Estimates, from a fitted model

Columns: ML-estimated bandgap [eV]; ML-estimated total thermal conductivity [W/m·K]
NaTaS4 | 1.95 1.44
Li2SrSiS4 | 4.34 2.25
AgYP2S6 | 2.52 1.54
Ag2SiTeO6 | 2.45 1.93
Cs4MnI6 | 4.11 0.54
LuSnAsSe | 0.34 2.06
Ba0.94Ca0.06CO3 | 6.21 1.75
Zr0.6Sn0.4Br3.1 | 2.84 0.57
BaLa2Cr0.3Ti2.7O10 | 3.14 1.46
RbLi2O2 | 3.55 2.59
PLiSe4 | 2.04 1.48
CsTi0.6W1.4O6 | 3.33 1.31
Mo0.06Tl0.94I | 2.33 0.387
Cs2Cd(GeSe3)2 | 2.21 0.53
SnBi5.7Al0.3Te10 | 0.20 0.72
CsSnSb | 0.57 0.98
ZnGaCuSe3 (Cmcm, #63) | 1.83 2.62
In6Ga2MnO8 | 1.59 4.24
K2Ca2Si2O7 | 6.30 2.06
HfSc2S5 | 1.67 2.62
Te0.08S0.92 | 2.32 1.29
Na2RbVO4 | 3.79 1.49
Bi3Ga5S12 (C2/m) | 1.80 1.26
Sr0.92Ba0.08Ga2Te4 | 1.14 0.98
Ga1.9Al0.1O3 | 5.06 8.0
AlInSnSe4 | 1.86 0.68
As0.2P0.8 | 0.28 11.0
Tm2HgO4 | 3.43 2.77
CoRh1.94Ir0.06O4 (Fd-3m, #227) | 1.96 7.6
CdS0.98O0.02 | 2.38 9.2
Sc3GaI9Cl3 | 2.57 0.76
ClVMn2O6 | 1.52 3.80